Formula; Symmetry; Method; Remark; Result
amorphous Sr64Ga36 oxide; -; ML-hybrid DFT (HSE06); a learned potential made the glass; estimated E_gap (incl. tail states) 4.2 eV
orthorhombic Si₇Sn; Cmcm; ML-r2SCAN+rVV10; -; shear modulus μ 55 GPa
monoclinic Al₅BeGa₆Nb₃O₂₄; Cm; ML-r2SCANh; -; electronic part of the relative permittivity (ε_el) 3.9
monoclinic AgAuIn₂Mo₂S₈; P2₁/c; ML-hybrid DFT (HSE06); -; estimated electronic band gap 1.4 eV